ML-r2SCAN predicts that Hf on F-terminated diamond(111) has an interface energy of -4.02 J/m².
ML-r2SCAN predicts that NbH2 on ZnO(0001) has an interface energy of -1.69 J/m².